Estimated by a model fitted to DFT

crystal; case; theory; remark; result
monoclinic HfO2; extra, interstitial lithium atom beside arsenic on the oxygen site; ML-predicted HSE06; shallow levels aren't counted; ε(0/-2) above the valence band maximum 5.5 eV
4H-SiC; single Ca atom replacing C with Bi substituting for Si as its nearest neighbour; ML-HSE06; shallow levels aren't counted; ε(+3/+2) above the valence band maximum 0.28 eV